crystal; space group; theory; atomic volume [Å^3/atom]
SmTiNi intermetallic; #97; ML-r2SCAN meta-GGA; 19.5
BaCe2CoTe5 (barium cerium cobalt telluride); #140; ML-r2SCAN meta-GGA; 32.3
NbV3C2 (niobium vanadium carbide); #74; ML-r2SCAN meta-GGA; 11.5
Zr3TiHg4Sb2O19; #65; ML-r2SCAN+U; 12.9